## Cr4Ga8CuB6W6 [P4/mmm]
ML-r2SCAN meta-GGA results
absorption cross section per unit volume of a small sphere in water from 400 to 700 nm: 10.6 μm²/μm³

## Ba3Cu2Sc2O5S2 [I4/mmm]
ML-r2SCAN meta-GGA results
electron–LO-phonon coupling constant αe: 2.41

## Ti4Pt5Al [P4/mmm]
ML-r2SCAN meta-GGA results
ρ_calc: 13.2 g/cm³

## TiZrCo [P4/nmm]
ML-r2SCAN meta-GGA results
DOS at the Fermi level (SOC included): 0.85 per eV per atom

## Ba6Ni2Au [P-31m]
ML-r2SCAN meta-GGA results
absorptive part of the interband relative permittivity at 1 eV: 22.3

## Dy2O2Se [P-3m1]
ML-r2SCAN meta-GGA results
αh: 1.90

## CrCo4CuO10 [P-1]
ML-r²SCAN+U shifted to the HSE06 gap results
threshold energy for direct absorption of 10 per micrometer: 2.36 eV

## Ba2Li4Ge3Te5Se4S4 [P-42m]
ML-r²SCAN+SOC results
Eg (r2SCAN+SOC): 0.68 eV

## NaCuH3 [P-3m1]
ML-r2SCAN meta-GGA results
vib. free energy (200 K): 113.2 meV/atom

## Cu2CdMgTeSe3 [Cm]
ML-r²SCAN+rVV10 results
vib. free energy (600 K): -194 meV/atom

## Ba2PdIr3Tc4 [P-4m2]
ML-r2SCAN meta-GGA results
CIELAB lightness L*: 79.1

## KTaV2O8 [Pnma]
ML-r²SCAN+SOC results
energy separation of the spin-split valence bands: 0.00 meV

## NaBa2GaS4 [P21/m], temperature: 300 K
ML-r²SCAN+rVV10 results
90% thermal conductivity accumulation frequency: 178 1/cm

## Ca3Y2Bi4Te12 [Cmcm], at 300 K
ML-r²SCAN+rVV10 results
volumetric specific heat at constant volume: 1.19 MJ/(m³ K)

## Ba3La4Sc2Ag27 [P-6m2]
ML-r2SCAN meta-GGA results
average interband ε₂ between 800 and 2500 nm: 44.3

## YTi2Pd8 [C2/m]
ML-r2SCAN meta-GGA results
vm: 2.45 km/s